Output of a DFT surrogate for possibly hypothetical materials (not first-principles results).

formula	space group	theory	unscreened intraband plasma energy [eV]
monoclinic B3Co8Mg10Si20V	#7	ML-r2SCAN	2.41
Ba2Ca6Zr	P-421m	ML-r2SCAN	1.44
La2Ir4SnAs3	P-4m2	ML-r2SCAN	3.45
monoclinic Er2Mo	#12	ML-r2SCAN	2.65
rhombohedral Au6InNi8	#148	ML-r2SCAN	4.34
Ni7Ir2PdAu14	I4/m	ML-r2SCAN	3.84
orthorhombic Ir4Ti3Zn	#51	ML-r2SCAN	3.74
orthorhombic Ag4Al3Au20Mg3Y3	#38	ML-r2SCAN	4.72